LiHSeO4 (space group P21/c, monoclinic), (10-2)-oriented surface, from the bulk band edges by ML-DFT-r2SCAN -> ionization energy 8.38 eV
Tl2Ni3F8 (space group C2/m, monoclinic), (201)-oriented surface, from the bulk band edges by ML-DFT-HSE06 -> ionization energy 6.81 eV
FeMoO3 (space group R3c), (01-12) surface, from the bulk band edges by ML-DFT-HSE06 -> ionization energy 5.21 eV
CeBi3S6 (space group P21/m, monoclinic), (20-1)-oriented surface, from the bulk band edges by ML-DFT-HSE06 -> ionization energy 5.70 eV